Surrogate-model predictions

Task: estimate the surrogate HSE06 result for an extra, interstitial Ga atom paired with a H interstitial in wurtzite GaN (remark: shallow levels aren't counted).
Answer: transition level above valence band (+4/+2) 0.91 eV

Q: What does ML-estimated HSE06 give for the copper interstitial complexed with the vanadium interstitial in alpha-quartz SiO2 (remark: shallow levels aren't counted)?
A: The (2+/3+) defect level below the bottom of the conduction band is 5.33 eV.